Output of a DFT surrogate for real and hypothetical materials (not calculations).

Formula & Space group & System & Theory & Result \\
\hline
Ga$_{8}$Ge$_{2}$P & C2/m & (1 0 $\bar{2}$) slab & ML-DFT (r2SCAN) & adsorption energy of H by r2SCAN 0.0 eV \\
Ge$_{3}$O$_{8}$Sn & Immm & (0 1 1) slab & ML-RPBE & adsorption energy of N by RPBE 2.8 eV \\
silver tin arsenide Ag$_{3}$Sn$_{6}$As & P2/m & (1 0 $\bar{1}$) slab & ML-DFT (r2SCAN) & adsorption energy of F by r2SCAN -0.7 eV \\
Ba2Sc11Co2Pd4Ru3 & R-3m & (01-12) surface & an ML model of the study of adsorption in HSE06+D4 (starting from r2SCAN's structures) & adsorption energy of S by HSE06+D4 -3.5 eV \\
Ba$_{2}$Sn$_{17}$ intermetallic & R$\bar{3}$m & (10$\bar{1}$1) slab & an ML model of the study of adsorption in HSE06+D4 (starting from r2SCAN's structures) & adsorption energy of O by HSE06+D4 0.1 eV \\
titanium nickel silicide TiNi$_{3}$Si$_{2}$ & C2/m & (1 1 $\bar{1}$) slab & ML-RPBE & adsorption energy of OH by RPBE -1.1 eV \\
MgZnTe2 & Pnma & (112) surface & ML-BEEF-vdW, on RPBE's structures & adsorption energy of H by BEEF-vdW 1.4 eV \\
V$_{5}$Hg intermetallic & Cmmm & (2 0 1) slab & ML-RPBE & adsorption energy of S by RPBE -3.2 eV \\
HfTiN2 & R-3m & (10-14) surface & an ML model of the study of adsorption in HSE06 (starting from r2SCAN's structures) & adsorption energy of OH by HSE06 -1.6 eV \\
AlGeW & C2/m & (2 0 $\bar{1}$) slab & ML-RPBE & adsorption energy of H by RPBE -0.4 eV \\
Y6Fe23 & Fm-3m & (100) surface & ML-RPBE & adsorption energy of O by RPBE -2.7 eV \\
LaAl$_{11}$ intermetallic & I4$_{1}$/amd & (0 0 1) slab & ML-RPBE & adsorption energy of H by RPBE 0.1 eV \\
Sr2ZnSe3 & Cc & (010) surface & ML-RPBE & adsorption energy of CO by RPBE -0.2 eV \\
strontium magnesium phosphide SrMg$_{2}$P$_{2}$ & P6$_{3}$/mmc & (10$\bar{1}$0) slab & ML-RPBE & adsorption energy of N by RPBE 1.2 eV \\
Pt$_{2}$CuTi intermetallic & I4/mmm & (1 1 2) slab & ML-RPBE & adsorption energy of O by RPBE -0.4 eV \\
lanthanum rhodium platinum boride La$_{2}$Rh$_{4}$PtB$_{4}$ & Fmmm & (0 1 2) slab & ML-DFT (r2SCAN) & adsorption energy of F by r2SCAN -2.5 eV \\